At the ML-r2SCAN+rVV10 with HSE06 band edges level, aluminum replacing magnesium in MgSTe₄Zn₄ in Imm2 (remark: further charges may be stable) shows an ε(0/+) − Ev of 2.28 eV. According to ML-DFT-HSE06, Al on Zn's site in Zn3SSe2 in Cc (remark: further charges may be stable) has an ε(0/+) − Ev of 2.67 eV.